crystalline NbMoC2 on amorphous HfSiO4 was studied in ML-r2SCAN (remark: a learned potential made the glass), where its unrelaxed work of separation equals 0.86 J m⁻². Within ML-r2SCAN, amorphous Al2O3 covered by InLa (remark: a learned potential made the glass) is found to have an unrelaxed work of separation of 2.33 J m⁻². Ag3Ta on amorphous Al2O3 was studied in ML-r2SCAN (remark: a learned potential made the glass), where its unrelaxed work of separation equals 0.67 J m⁻². Within ML-r2SCAN, amorphous HfSiO4 covered by crystalline Mo3NbC4, with 4.5 interfacial O atoms per nm² (remark: a learned potential made the glass) is found to have an unrelaxed work of separation of 1.63 J m⁻².